These calculated values have been blurred a little, so none is exact.

What does approximate r²SCAN+rVV10 give for the work of separation of P42/nmc ZrO2(100) on R-3c AlF3(01-12)? 0.54 J/m2.
For a pair made of a vacant B site and substitutional Be on the B site in h-boron nitride (remark: Be_B–v_B(0) can rearrange into a lower defect; Be_B–v_B(0) has rearranged away from the named sites; Be_B–v_B can rearrange into a lower defect; v_B can rearrange into a lower defect), the approximate hybrid DFT (HSE06) pair binding energy (energy released on pairing) for neutral defects is 2.2 eV.
Evaluating the upper bound on the 3D migration barrier for O-vacancy-assisted migration of O-site S in La₂O₃ (lanthanum oxide) (P3̄m1, hexagonal, q=0) (remark: At the highest saddle the closed shell isn't the lowest electronic state; In r2SCAN a state with 2 unpaired electrons is lower at the lowest form or the saddle, and no path was calculated in it) with approximate DFT (r2SCAN) gives 3.19 eV.
The approximate r²SCAN+rVV10 value of the work of separation for a NiAl (110)/CuAu (101) junction is 2.8 J/m2.
The short answer is that the approximate hybrid DFT (HSE06) energy to move the dopant from the main interface site to the Si site in the third atomic layer of Si₀.₇₅Ge₀.₂₅ for B substituting for Ge or Si at the Si/Si₀.₇₅Ge₀.₂₅(001) interface (at a coverage of 1.66 × 10¹⁴ atoms cm⁻²) (remark: the alloy is an ordered stand-in) is -0.04 eV.
Question: For interfacial As-site N in the In₀.₅Al₀.₅As/In₀.₅Ga₀.₅As(001) heterostructure (at a coverage of 1.44 × 10¹⁴ atoms cm⁻²), what is the interfacial segregation energy relative to bulk In₀.₅Al₀.₅As in approximate DFT (r2SCAN)? Answer: about -0.02 eV.
Checked the approximate r²SCAN+rVV10 with HSE06 band edges CBM of the film relative to the substrate for RuAl₂ (111) on top of GaSb (110) and got 0.21 eV.
Approximate DFT (r2SCAN) predicts the upper bound on the 3D migration barrier for Zr migration by the interstitial mechanism in HfO2 (Pca21, polar orthorhombic, charge +4) (remark: r2SCAN's barrier changed by +0.48 eV from the smaller supercell to the larger, so it may not be converged in the cell's size) to be 3.72 eV.
System: a pair made of a vacant O site and substitutional C on the Si site in α-quartz silica (remark: C_Si–v_O(0) may not be converged; C_Si–v_O(0) has rearranged away from the named sites); functional: approximate DFT (r2SCAN); metastable (+1/0) CTL above the VBM: about 3.2 eV.
With the approximate r²SCAN+rVV10 functional, the W_ad (unrelaxed) for monolayer MoTe2 on ZrTe2 works out to about 0.44 J/m2.
Approximate r²SCAN+rVV10 with HSE06 band edges predicts the CBM of the top layer relative to the bottom layer for a HfS₃/BiITe heterobilayer to be 0.12 eV.
We report the approximate r²SCAN+rVV10 with HSE06 band edges VBM of the film relative to the substrate for P63mc CdS(10-10) on P63/mmc InSe(0001) as about 0.07 eV.
Checked the approximate r²SCAN+rVV10 work of separation for a MgF₂ (100)/RaF₂ (110) junction and got 0.6 J/m2.
The table lists the approximate DFT (r2SCAN) W_sep (unrelaxed) for a Pb₃Nb/a-HfO₂ stack (remark: a learned potential made the glass) as about 0.34 J/m2.
For the (-3/-5) CTL above the VBM of C on Al's site next to interstitial O in α-Al2O3 (R-3c) (remark: some electrons of C_Al–O_i(-5) may be the host's own; C_Al–O_i(-5) may not be converged), approximate PBE0 yields about 7.61 eV.
The approximate hybrid DFT (HSE06) value of the metastable donor ionization energy (+1/0) for a pair made of the Li interstitial and substitutional Hf on the Si site in alpha-quartz silica (P3₂21) is 1.89 eV.
The approximate DFT (r2SCAN) value of the Gibbs free energy of grain boundary segregation for the Ni(F) alloy at 700 K is -1.39 eV.
